Properties predicted by machine learning for real and hypothetical materials (not first-principles results):

We ran ML-r2SCAN on paired V-on-Pd and Pd-on-V antisites in triclinic Zr$_6$V$_2$Sn$_2$Pd$_4$O$_{23}$ (P1) (charge: 0) and found that its total energy change on exchanging the positions of two nearby atoms is 1.27 eV. We ran ML-r2SCAN+rVV10 on S and La on each other's sites in La3InS6 (R-3) (charge: 0) and found that its total energy change on exchanging the positions of two nearby atoms is 4.51 eV. We ran ML-r2SCAN on paired Pd-on-Mg and Mg-on-Pd antisites in orthorhombic Mg$_2$Pt$_5$Pd (Pbam) (charge: 0) and found that its total energy change on exchanging the positions of two nearby atoms is 0.66 eV. When Fe and W on each other's sites in FeWO3F2 (P21/m) (charge: 0) is calculated with ML-r2SCAN, the total energy change on exchanging the positions of two nearby atoms is 2.84 eV. When paired Cd-on-As and As-on-Cd antisites in orthorhombic cadmium diarsenide (Pna2$_1$) (charge: 0) is calculated with ML-r2SCAN, the total energy change on exchanging the positions of two nearby atoms is 2.31 eV. We ran ML-r2SCAN on paired Er-on-Sc and Sc-on-Er antisites in monoclinic Sm$_2$ErScP$_4$ (P2/m) (charge: 0) and found that its total energy change on exchanging the positions of two nearby atoms is -0.04 eV. We ran ML-r2SCAN on paired Bi-on-Zn and Zn-on-Bi antisites in tetragonal Sr$_2$Zn$_4$GaBi$_3$ (P$\bar{4}$m2) (charge: 0) and found that its total energy change on exchanging the positions of two nearby atoms is 0.93 eV. We ran ML-r2SCAN on Mg and Hf on each other's sites in Mg2HfIr5B2 (P3) (charge: 0) and found that its total energy change on exchanging the positions of two nearby atoms is 0.15 eV.